Calculated results with some random noise added

compound & space group & system & functional & transition level below conduction band (+1/0) [eV] \\
\hline
wurtzite GaN & P6₃mc & vacancy–aluminum defect pair (VGa–AlGa) & approximate HSE06 & 2.05 \\